Li<sub>2</sub>Se<sub>4</sub>Zr<sub>3</sub> in P3m1 was studied in ML-PBEsol, where its modulus of rigidity equals 45.3 GPa. Within ML-r2SCAN, Mn<sub>3</sub>Pd<sub>4</sub>Ti<sub>2</sub> in C2/m is found to have a formation energy per atom of -0.47 eV atom⁻¹. Within ML-r²SCAN+rVV10, O<sub>12</sub>Sc<sub>4</sub>Sn<sub>3</sub> in P-1 is found to have a hole effective mass of 6.2 mₑ. the interface of Ge with ZnSe<sub>1−x</sub>Te<sub>x</sub> (x = 0.3125) on a (001) ZnSe substrate was studied in ML-HSE06 + spin-orbit coupling (remark: this method failed a lab check), where its valence band offset of Ge with respect to ZnSe<sub>0.6875</sub>Te<sub>0.3125</sub> equals 0.95 eV. The (201) surface of CaMg15Te8S8 in C2 was studied in ML-r2SCAN, where its specific surface energy equals 0.48 J m-2. HfTa5C6 in C2/m was studied in ML-r²SCAN, quasi-harmonic to first order, where its r2SCAN-calculated average linear thermal expansivity at T = 300 K equals 5.9 ppm/K. RbCOF3 in P21/c was studied in ML-r2SCAN, where its electronic contribution to the dielectric constant equals 1.95. C<sub>11</sub>H<sub>12</sub>FISe<sub>4</sub>O<sub>3</sub> in P1 was studied in ML-r²SCAN+rVV10, where its compression modulus equals 11.3 GPa. the interface of AlP<sub>1−x</sub>Sb<sub>x</sub> (x = 0.625) with AlAs<sub>1−x</sub>Sb<sub>x</sub> (x = 0.875) on a (110) GaAs substrate was studied in ML-HSE06 + spin-orbit coupling (remark: this method failed a lab check), where its conduction band offset of AlAs<sub>0.125</sub>Sb<sub>0.875</sub> with respect to AlP<sub>0.375</sub>Sb<sub>0.625</sub> equals 0.08 eV. non-crystalline Si–Zr–O–N (33 at.% Si, 5.8 at.% Zr, 28.1 at.% O and 33 at.% N) was studied in ML-r²SCAN with HSE06's shift (remark: a learned potential made the glass; this method failed a lab check), where its predicted Tauc gap equals 3.74 eV. Br<sub>28</sub>Fr<sub>7</sub>Mo<sub>3</sub>Sc<sub>2</sub> in P6<sub>3</sub>mc was studied in ML-HSE06, where its predicted energy band gap equals 0.48 eV. Within ML-r²SCAN+rVV10, a film of PbBi<sub>2</sub>S<sub>4</sub>(001) [Pnma] on MnF<sub>2</sub>(100) [P4<sub>2</sub>/mnm] (remark: this method failed a lab check) is found to have an interfacial work of separation of 0.44 J m-2.